ML-r²SCAN gives a single sulfur impurity atom in In [Im-3m, #229] a solution energy E_sol (elemental solute reference) of 0.2 eV.
ML-r²SCAN+rVV10 predicts that a single silver impurity atom in Sb [R-3m, #166] has a solution energy E_sol (elemental solute reference) of 0.9 eV.
ML-r²SCAN predicts that a dilute Pt solute in Ti [P63/mmc] has a solution energy E_sol (elemental solute reference) of -1.8 eV.
ML-r²SCAN gives a dilute Zn solute in Al [Im-3m] a solution energy E_sol (elemental solute reference) of 0.2 eV.
ML-r²SCAN+rVV10 predicts that a dilute Cr solute in C [P63/mmc] has a solution energy E_sol (elemental solute reference) of 5.0 eV.